Estimated by a model fitted to DFT

With ML-predicted r2SCAN+rVV10, we obtain for TaNi3(010) (Pmmn)/HoAs(100) (Fm-3m) a work of separation of 2.69 J/m².